# Properties predicted by machine learning (not simulated directly)

[ML-DFT-r2SCAN] a-Zn20.7Hf7.4Sn6.6Al6.6O58.7 (remark: a learned potential made the glass): zero-frequency dielectric constant = 14.2
[ML-DFT-r2SCAN] a-Si–Ba–Sr–O–N (34.7 at.% Si, 3.6 at.% Ba, 1.6 at.% Sr, 31.3 at.% O and 28.9 at.% N) (remark: a learned potential made the glass): zero-frequency dielectric constant = 7.7
[ML-DFT-r2SCAN] amorphous Al63B28Zr9 oxide (remark: a learned potential made the glass): zero-frequency dielectric constant = 8.2
[ML-DFT-r2SCAN] a-Al18.6Zr13.6Ta3.6O64.2 (remark: a learned potential made the glass): zero-frequency dielectric constant = 15.4